These calculated values have been blurred a little, so none is exact.

[approximate HSE] The complex binding energy for neutral pair from neutral constituents (positive means attraction) for Ge on Si's site next to Sn on Si's site in diamond cubic Si (Fd-3m) is about 0.0 eV.
The approximate HSE data give the complex binding energy for neutral pair from neutral constituents (positive means attraction) for the (V_O + V_O) complex in Mg1 O1 as about -0.32 eV.
Approximate HSE predicts the complex binding energy for neutral pair from neutral constituents (positive means attraction) for the (Zr_In + Oᵢ) complex in bixbyite In₂O₃ (Ia-3, No. 206) to be about 1.04 eV.
The approximate HSE complex binding energy for neutral pair from neutral constituents (positive means attraction) for the (N_As + Si_As) complex in As1 Ga1 is about 0.5 eV.
Note that the approximate HSE complex binding energy for neutral pair from neutral constituents (positive means attraction) for the (F_O + Mg_Al) complex in rhombohedral LaAlO₃ (R-3c, No. 167) is 5.27 eV.
The predicted complex binding energy for neutral pair from neutral constituents (positive means attraction) for the (In_Hf + Y_Hf) complex in monoclinic HfO₂ (remark: the host may rearrange around In_Hf–Y_Hf(0)), using approximate HSE, is about 1.2 eV.
What does approximate HSE give for the complex binding energy for neutral pair from neutral constituents (positive means attraction) of the (Cd_In + Hᵢ) complex in In1 P1? 2.4 eV.
The approximate HSE data give the complex binding energy for neutral pair from neutral constituents (positive means attraction) for the (Ga_As + O_As) complex in As1 Ga1 as 1.27 eV.
For the (La_Hf + Lu_Hf) complex in monoclinic HfO₂ (P2₁/c, No. 14) (remark: the host may rearrange around La_Hf–Lu_Hf(0)), approximate HSE gives the complex binding energy for neutral pair from neutral constituents (positive means attraction) as 0.8 eV.
Q: What is the approximate HSE complex binding energy for neutral pair from neutral constituents (positive means attraction) for Ge on Ga's site next to interstitial H in wurtzite GaN (P63mc)? A: 1.33 eV.
Density functional theory with approximate HSE puts the complex binding energy for neutral pair from neutral constituents (positive means attraction) for the (F_O + Si_Ga) complex in β-Ga₂O₃ (C2/m, No. 12) at -1.09 eV.
Question: For the (Cl_O + V_O) complex in monoclinic ZrO₂ (P2₁/c, No. 14), what is the complex binding energy for neutral pair from neutral constituents (positive means attraction) in approximate HSE? Answer: 0.1 eV.
